ML-r2SCAN predicts that Ca1 In2 Sn2 (P4/nmm) has an elastic constant (C11) of 49 GPa.
ML-r2SCAN gives Co2 Ga4 V1 (P4/mmm) a magnetisation of 0.00 T.
ML-r2SCAN predicts that Ca2 Y1 Zn1 (P4mm) has a colour CIELAB (L*) of 82.
ML-r2SCAN predicts that Al1 Pd1 Pt1 Sc1 (F-43m) has an interband ε2 (0.5 eV) of 79.
ML-PBEsol+U predicts that α-praseodymium metaborate has an ionic permittivity of 6.
ML-r²SCAN shifted to the HSE06 gap gives La1 O6 Sb1 Se1 (P-31c) an onset of direct absorption at 1 per μm of 4.3 eV.
ML-r2SCAN gives Ag6 Fe1 Rh5 (Immm) a resistivity times mean free path along best axis of 11 ×10⁻¹⁶ Ω m².
ML-r2SCAN gives Ca2 Hf5 Ni6 Si4 Zn3 (Fm-3m) an elastic constant (C11) of 229 GPa.
ML-r2SCAN predicts that YCaSi (P4/nmm) has a hydrostatic bulk modulus of 53 GPa.
ML-r²SCAN+rVV10 predicts that C17H15Br5O2 (P1) has a distance to the next valence band of 0.08 eV.
ML-r2SCAN predicts that Au2 Si2 Ti5 (Cmce) has a colour CIELAB (L*) of 76.
ML-r2SCAN gives In1 Sb4 Sc1 Sr3 (Pnnm) a cohesive energy of 3.4 eV/atom.
ML-rev-vdW-DF2 predicts that Ti2PS2 (R-3m) has a volume of 18 Å³/atom.
ML-HSE06 predicts that Mo1 O6 V3 (P1) has an estimated least direct gap with spin-orbit coupling of 1.5 eV.
ML-r²SCAN and r²SCAN+rVV10 predicts that S1 Se2 Te3 Zn6 (C2/m) has a refractive index of 2.7.
ML-r²SCAN+rVV10 predicts that Bi2 K2 Zr1 (Ibam) has an estimated band gap with spin-orbit coupling of 0.2 eV.